Surrogate-model predictions

Sr2ZnN2 (001) on top of Bi2Te3 (0001) by ML-r2SCAN+rVV10 => work of separation 0.56 J/m²
Ni3S2 (21-31) on top of YbIn (111) by ML-r2SCAN+rVV10 => work of separation 1.9 J/m²
MgB2 (0001) on top of LuS (100) by ML-r2SCAN+rVV10 => work of separation 3.41 J/m²
FeNi (001) on top of Fe3Al2Si4 (010) by ML-r2SCAN+rVV10 => work of separation 3.6 J/m²
NiAl (110) on top of YCu5 (10-10) by ML-r2SCAN+rVV10 => work of separation 2.82 J/m²
Fm-3m LuS(100) on Fm-3m NaCl(100) by ML-r2SCAN+rVV10 (remark: this method failed a lab check: work of separation) => work of separation 0.93 J/m²
Sr (0001) on top of Pt (110) by ML-r2SCAN+rVV10 => work of separation 3.84 J/m²
Ba (110)/Si-terminated V3Si (111) interface by ML-r2SCAN+rVV10 (remark: this method has passed no lab check, and failed one on pairs that react) => work of separation 1.85 J/m²
B13C2 (0001) on top of ScAl3N4 (010) [wurtzite (11-20)] by ML-r2SCAN+rVV10 (remark: this method failed a lab check: work of separation) => work of separation 3.48 J/m²
TiIr3 (110) on top of Y2C (0001) by ML-r2SCAN+rVV10 => work of separation 3.81 J/m²
Cr (110) on top of ZrNi3 (10-10) by ML-r2SCAN+rVV10 => work of separation 4.39 J/m²
CoPt (101) on top of V3Si (100) by ML-r2SCAN+rVV10 => work of separation 4.67 J/m²